Learned estimates of DFT results for materials that may not exist (not calculations)

| Formula | Space group | Functional | ε2^inter(1.25 eV) |
|---|---|---|---|
| Y2CuGa2Ge | P-6m2 | ML-r2SCAN | 21 |
| WRhB | Pnma | ML-r2SCAN | 44 |